Approximate values: calculated results with some random noise added.

The segregation energy relative to bulk silicon that approximate r2SCAN assigns to Cl as an interstitial at the interface of Si0.75Ge0.25 on Si(110) (0.6×10¹⁴ per cm²) (remark: the alloy is an ordered stand-in) is about -0.18 eV.
The energy to transfer the dopant from the GaN interior to the interface for the Al0.25Ga0.75N/GaN(0001) heterojunction with an interfacial Bi_N defect (0.95×10¹⁴ per cm²), according to approximate r2SCAN, is -0.01 eV.
Result for substitutional Fe on the Al or Ga site at the AlN/GaN(0001) heterointerface (2.85×10¹⁴ per cm²), approximate r2SCAN level, energy to transfer the dopant from the AlN interior to the interface: 0.02 eV.
The approximate HSE06 prediction for the energy to transfer the dopant from the Al0.25Ga0.75N interior to the interface of substitutional Be on the Al or Ga site at the Al0.25Ga0.75N/GaN(0001) heterointerface (2.85×10¹⁴ per cm²) is about 0.00 eV.
In the approximate r2SCAN description of the Si0.5Ge0.5/Si(001) heterojunction with P on an interfacial Ge or Si site (0.84×10¹⁴ per cm²) (remark: the alloy is an ordered stand-in), the segregation energy relative to bulk silicon is about -0.02 eV.
The energy to transfer the dopant from the Si0.75Ge0.25 interior to the interface that approximate r2SCAN assigns to the Si-on-Si0.75Ge0.25(001) heterojunction with Te incorporated on an interfacial Ge or Si lattice site (1.66×10¹⁴ per cm²) (remark: the alloy is an ordered stand-in) is -0.1 eV.
The approximate r2SCAN functional places the energy to transfer the dopant from the Si0.5Ge0.5 interior to the interface for the Si0.5Ge0.5/Si(111) heterojunction with Sb on an interfacial Ge or Si site (1.95×10¹⁴ per cm²) (remark: the alloy is an ordered stand-in) at about -0.07 eV.
Note that the approximate r2SCAN energy to transfer the dopant from the GaAs interior to the interface for substitutional Be on the Ga or In site at the In0.5Ga0.5P/GaAs(001) heterointerface (0.78×10¹⁴ per cm²) is -0.06 eV.
In the case of substitutional Cd on the Al or Ga site at the Al0.25Ga0.75N/GaN(0001) heterointerface (2.85×10¹⁴ per cm²), the energy to transfer the dopant from the Al0.25Ga0.75N interior to the interface from approximate r2SCAN is -0.04 eV.
Here the segregation energy relative to bulk silicon for Li as an interstitial at the interface of GaP on Si(001) (0.84×10¹⁴ per cm²) is given by approximate r2SCAN as about 0.07 eV.
Within the approximate r2SCAN approximation, the energy to transfer the dopant from the Si0.75Ge0.25 interior to the interface for the Si0.75Ge0.25/Si(110) heterojunction with Te on an interfacial Ge or Si site (0.6×10¹⁴ per cm²) (remark: the alloy is an ordered stand-in) takes the value 0.00 eV.
Method: approximate HSE06; property: segregation energy relative to bulk silicon; structure: the GaP/Si(001) heterojunction with Tl replacing an interfacial Si atom (1.69×10¹⁴ per cm²); value: about -0.73 eV.
The value we adopt for the approximate HSE06 energy to transfer the dopant from the InP interior to the interface of B in place of Al or In at the interface of In0.5Al0.5As on InP(001) (1.43×10¹⁴ per cm²) is about -0.07 eV.
For a system consisting of the copper interstitial at the interface between In0.25Ga0.75N and the GaN(0001) substrate (0.95×10¹⁴ per cm²), the approximate r2SCAN energy to transfer the dopant from the In0.25Ga0.75N interior to the interface is -0.06 eV.
Note that the approximate r2SCAN segregation energy relative to bulk silicon for the Si0.5Ge0.5/Si(001) heterojunction with Tl on an interfacial Ge or Si site (1.69×10¹⁴ per cm²) (remark: the alloy is an ordered stand-in) is -0.30 eV.
Going by approximate HSE06, the energy to transfer the dopant from the AlN interior to the interface for Mg in place of Al or Ga at the interface of AlN on GaN(0001) (2.85×10¹⁴ per cm²) should be about -0.2 eV.
Approximate r2SCAN energy to transfer the dopant from the Al0.5Ga0.5As interior to the interface for the Al0.5Ga0.5As/GaAs(001) heterojunction with an interfacial O_As defect (1.56×10¹⁴ per cm²): -0.1 eV.
